# Neural-network predictions for known or invented materials

With ML-r2SCAN+rVV10, we obtain for the monolayer BiOBr/Al(110) interface an ideal work of separation (unrelaxed) of 0.31 J/m2.
With ML-r2SCAN+rVV10, we obtain for the monolayer HfS2/Al(111) interface an ideal work of separation (unrelaxed) of 0.51 J/m2.
Calculations on the monolayer GaS/Mo(111) interface with ML-r2SCAN+rVV10 yield an ideal work of separation (unrelaxed) of 2.59 J/m2.
With ML-r2SCAN+rVV10, we obtain for monolayer antimonene on PdBi2 an ideal work of separation (unrelaxed) of 0.35 J/m2.
With ML-r2SCAN+rVV10, we obtain for the monolayer Bi2Te3/CoSi2(111) interface an ideal work of separation (unrelaxed) of 0.63 J/m2.
Calculations on the monolayer InSe/Mo(111) interface with ML-r2SCAN+rVV10 yield an ideal work of separation (unrelaxed) of 4.24 J/m2.
With ML-r2SCAN+rVV10, we obtain for the monolayer PdS2/Sb(0001) interface an ideal work of separation (unrelaxed) of 0.30 J/m2.
With ML-r2SCAN+rVV10, we obtain for the monolayer HfS2/Ag(111) interface an ideal work of separation (unrelaxed) of 0.74 J/m2.
With ML-r2SCAN+rVV10, we obtain for the monolayer Bi2Se3/W(100) interface an ideal work of separation (unrelaxed) of 5.32 J/m2.
With ML-r2SCAN+rVV10, we obtain for the monolayer α-In2Se3 (tetrahedral In down)/Ag(111) interface an ideal work of separation (unrelaxed) of 0.55 J/m2.
With ML-r2SCAN+rVV10, we obtain for the monolayer HfSe2/Ca2N interface an ideal work of separation (unrelaxed) of 1.83 J/m2.
With ML-r2SCAN+rVV10, we obtain for the monolayer ZrS2/Ni(110) interface an ideal work of separation (unrelaxed) of 2.09 J/m2.